Properties predicted by machine learning for real and hypothetical materials (not calculations).

1. Sc$_{9}$Mn$_{10}$In$_{6}$Ni$_{5}$ (P4/mmm, no. 123): ML-r²SCAN reflectivity at the dip 45 %